Machine-learning estimates for possibly hypothetical materials (not first-principles results):

We ran ML-r²SCAN+rVV10 on Rb2MgZrSe4 (space group P2/m) and found that its average electron effective mass is 0.59 mₑ.
We ran ML-r²SCAN+U on Cr6F7O5 (space group P1, no. 1) and found that its average electron effective mass is 4.4 mₑ.
We ran ML-r2SCAN meta-GGA on Br2FrH4N (space group I41/amd, no. 141) and found that its average electron effective mass is 0.35 mₑ.
When AgCl6LiNp (space group P42/mnm, no. 136) is calculated with ML-r2SCAN meta-GGA, the average electron effective mass is 21.7 mₑ.
When Ni2CuTi3(PO4)6 (space group R3) is calculated with ML-r²SCAN+U, the average electron effective mass is 26.8 mₑ.
When BiS6Sc3 (space group C2/c, no. 15) is calculated with ML-r²SCAN+rVV10, the average electron effective mass is 1.07 mₑ.
When Cs2Li2Se4Zr (space group C222, no. 21) is calculated with ML-r²SCAN+rVV10, the average electron effective mass is 1.07 mₑ.
When Ba4O12Ru3Sc (space group Cm, no. 8) is calculated with ML-r2SCAN meta-GGA, the average electron effective mass is 8.4 mₑ.
When Al2MoO9Sr3 (space group P-3m1, no. 164) is calculated with ML-r2SCAN meta-GGA, the average electron effective mass is 1.68 mₑ.
When Al2Ni3TeW3O18 (space group P-1) is calculated with ML-r²SCAN+U, the average electron effective mass is 5.4 mₑ.
We ran ML-r2SCAN meta-GGA on Nb2O6Pd (space group P42/mnm, no. 136) and found that its average electron effective mass is 2.22 mₑ.
We ran ML-r2SCAN meta-GGA on Mg2BeSeS2 (space group Cmc21) and found that its average electron effective mass is 0.34 mₑ.
We ran ML-r2SCAN meta-GGA on Cr2O8PbTl2 (space group R-3m, no. 166) and found that its average electron effective mass is 2.27 mₑ.
We ran ML-r2SCAN meta-GGA on CaMn2SSe3Si (space group Cm, no. 8) and found that its average electron effective mass is 1.06 mₑ.
We ran ML-r²SCAN+rVV10 on F2NbSe2 (space group P-1, no. 2) and found that its average electron effective mass is 1.28 mₑ.
When Fr2KSbBr6 (space group Fm-3m) is calculated with ML-r²SCAN+rVV10, the average electron effective mass is 0.63 mₑ.
When BeO3Ti (space group R-3c, no. 167) is calculated with ML-r2SCAN meta-GGA, the average electron effective mass is 1.52 mₑ.
We ran ML-r2SCAN meta-GGA on Cs2F6FrK3 (space group P21/c, no. 14) and found that its average electron effective mass is 0.47 mₑ.
When HfGeC6 (space group P63mc) is calculated with ML-r2SCAN meta-GGA, the average electron effective mass is 0.71 mₑ.
We ran ML-r²SCAN+U on EuF6VZn (space group P-31c, no. 163) and found that its average electron effective mass is 0.92 mₑ.
When Hf3H4SnO5 (space group P21/c) is calculated with ML-r²SCAN+U+rVV10, the average electron effective mass is 1.16 mₑ.
We ran ML-r2SCAN meta-GGA on Cl2Ga (space group Pnna, no. 52) and found that its average electron effective mass is 1.11 mₑ.
When Cd2Cl8K3Rb (space group Cc, no. 9) is calculated with ML-r²SCAN+rVV10, the average electron effective mass is 0.55 mₑ.
We ran ML-HSE06 with spin-orbit coupling where it matters, over all directions on As4CdGeIn2 (space group I-42m, no. 121) and found that its average electron effective mass is 0.050 mₑ.